These calculated values have been blurred a little, so none is exact

* monoclinic HfO2, Sr_Hf-Cu_i pair: approximate HSE06 E(+1/0) − E_VBM 0.93 eV
* θ-Al2O3, Hf replacing an Al atom paired with a H atom at an interstitial site: approximate HSE06 location of ε(0/-1) above the valence band edge 5.9 eV
* HfZrO4 (Pc), F_O-La_Zr pair, an ordered alloy: approximate HSE06 (remark: F_O–La_Zr(-2) has rearranged away from the named sites; the host may rearrange around F_O–La_Zr(-2)) transition level above valence band (0/-2) 5.81 eV